Calculated results with some random noise added

Task: estimate the approximate HSE06 result for the Mg_Ga-Mn_Ga complex in wurtzite GaN.
Answer: complex binding energy, Mg_Ga(-1) + Mn_Ga(0) → Mg_Ga–Mn_Ga(-1) 0.14 eV